tetragonal MnCo$_2$O$_4$ (I4$_1$/amd, #141); ML-DFT (r2SCAN); E$_{ZPE}$: 74.1 meV atom⁻¹
V(110) on GeO2(101) (rutile structure); ML-r²SCAN+rVV10 (remark: this method failed a lab check); contact angle (CA): 61 degrees
amorphous W$_{24.5}$Ba$_1$O$_{74.5}$; ML-r²SCAN+rVV10 (remark: a learned potential made the glass); average bond distance: 1.919 Å
monoclinic CaBiO$_5$P (P2$_1$/c, #14); ML-r²SCAN shifted to the HSE06 gap; refractive index n (λ → ∞): 1.87
tetragonal InPd$_7$As$_2$P$_2$ (I4/mmm, #139); ML-DFT (r2SCAN); daylight transmittance of a 10 nm film: 20.7 %
tetragonal V$_9$NpEuSe$_{16}$ (I4mm, #107); ML-DFT (r2SCAN); modulus of the electron spin polarization P(E$_F$): 96.1 %
orthorhombic CdRbCl$_3$ (Pnma, #62); ML-r²SCAN+rVV10 and r²SCAN; vibrational frequency with the highest IR intensity: 157 cm-1
Nd2TlP4SClO15 (P21/c); ML-r²SCAN shifted to the HSE06 gap; linear absorption coefficient (direct transitions, 589 nm): 0.0 per μm